## LaCr2Sn2 (space group I4/mmm)
ML-DFT-r2SCAN results
interband ε2 (1.25 eV): 16.3

## ZrMg2Ga (space group P4/mmm)
ML-DFT-r2SCAN results
interband ε2 (1.25 eV): 17.6